| Crystal | Space group | Method | Predicted band gap [eV] |
|---|---|---|---|
| monoclinic CuK2P4O12 | P2_1/c | an ML model of an optimally tuned hybrid with spin-orbit coupling | 6.88 |